Parameter used for BC$_3$F$_6$ — ML-estimated static dielectric constant: 4.36
Parameter used for La$_2$W$_{0.6}$Te$_{2.4}$O$_{12}$ — ML-estimated energy of formation: -2.17 eV/atom
Parameter used for MgNd4OS6 — ML-estimated bandgap: 2.3 electron volts
Parameter used for GdHfZrTa — ML-estimated compression modulus: 87 GPa
Parameter used for Ba$_2$TaTe$_4$ — ML-estimated high-frequency dielectric constant: 11.8
Parameter used for Mg$_3$CaMn$_2$Ge$_3$P$_8$ — ML-estimated total thermal conductivity: 1.88 W/(m K)
Parameter used for RbBa2Nb3O10 — ML-estimated volume per atom V₀: 14.78 Å³
Parameter used for Mg$_3$(As$_2$O$_7$)$_2$ — ML-estimated bandgap: 5.9 electron volts
Parameter used for B$_{0.96}$Al$_{0.04}$As — ML-estimated bandgap: 2.0 electron volts
Parameter used for HoEu3O6 — ML-estimated total thermal conductivity: 2.95 W/(m K)
Parameter used for Si$_7$H$_8$NiIN$_2$O — ML-estimated volume per atom V₀: 15.38 Å³
Parameter used for Sr$_{0.4}$Zn$_{0.6}$O — ML-estimated bandgap: 3.0 electron volts
Parameter used for Sr$_2$YFeSe$_5$ — ML-estimated volume per atom V₀: 24.8 Å³
Parameter used for Ho$_2$AlGa$_3$N$_6$ — ML-estimated bandgap: 3.8 electron volts
Parameter used for Fe$_3$Sc$_2$O$_5$S — ML-estimated bandgap: 1.6 electron volts
Parameter used for SrTiAg$_2$S$_4$ — ML-estimated bandgap: 1.8 electron volts